Machine-learning estimates, not calculations

YOF, diffusing Cr interstitials in charge state +1, rhombohedral / ML-r2SCAN / kinetic barrier to long-range diffusion 1.98 eV